Crystal, Symmetry, Theory, Remark, Result
SrSiAlOx glass (Sr:Si:Al = 48:33:19), -, ML-DFT (r2SCAN), a learned potential made the glass, energy of formation (E_form) -3.19 eV atom⁻¹
KBaTaO4, "Pna21, No. 33", ML-r2SCAN+U and HSE06, -, optical dielectric constant 3.14
Cs2Ag2TiTe4, "C222, No. 21", ML-r2SCAN+rVV10, -, shear modulus μ 12.3 GPa
P-6m2 MoC(10-11) on R-3c GaF3(10-11), -, ML-r2SCAN+rVV10, this method failed a lab check, ideal work of separation 1.68 J m-2